ML-r2SCAN+rVV10 gives monolayer BiOCl supported on Pb(100) an ideal work of separation (unrelaxed) of 0.3 J/m².